compound; symmetry; theory; piezoelectric stress coefficient e_33 maximized over crystal orientation [C m⁻²]
Ag4BSeF5; R3, rhombohedral; ML-r²SCAN; 0.35
Ag4Ir2SeF12; C2; ML-r²SCAN; 0.31
Ag2CdTiTe4; I-42m, tetragonal; ML-r2SCAN+rVV10 and r2SCAN; 0.15
NiCr2O7; P21, monoclinic; ML-r²SCAN; 0.19